Machine-learning estimates for known or invented materials (not simulated directly).

## Pd(C) alloy at 850 K
ML-r2SCAN results
free energy of segregation to grain boundaries: -0.21 eV

## Co(La) alloy at 400 K
ML-r2SCAN results
free energy of segregation to grain boundaries: -1.97 eV

## As in Au at 850 K
ML-r2SCAN results
free energy of segregation to grain boundaries: -0.37 eV

## Au(Sn) alloy at 750 K
ML-r2SCAN results
free energy of segregation to grain boundaries: -0.32 eV